LiNb8O14 (space group Immm) by ML-r²SCAN -> predicted electronic band gap 0.00 eV
B2As7F25 (space group C2/c) by ML-r2SCAN+rVV10 -> predicted electronic band gap 5.73 eV
CdSbI (space group Cmcm) by ML-r²SCAN -> predicted electronic band gap 0.52 eV
AuBe24Hg7Te32 (space group P-43m) by ML-r2SCAN+rVV10 -> predicted electronic band gap 0.00 eV